Output of a DFT surrogate for possibly hypothetical materials (not calculations):

ML-r2SCAN+rVV10 with HSE06 band edges gives Pm-3m ScPt(110) on Fm-3m CsF(100) (remark: this method failed a lab check) an electron barrier of 0.59 eV.

ML-r2SCAN+rVV10 with HSE06 band edges predicts that substitutional N (NS) in sulfur (S) (space group P3_121, no. 152) (remark: further charges may be stable) has a transition level above valence band (0/-1) of 1.28 eV.

ML-r2SCAN meta-GGA predicts that a film of MgMo on amorphous SiO2 (remark: a learned potential made the glass) has a unrelaxed work of separation of 1.25 J/m².

ML-r2SCAN meta-GGA predicts that the (0001) surface of MgSnI4 (space group P-3m1, no. 164) has an ionization potential of 5.95 eV.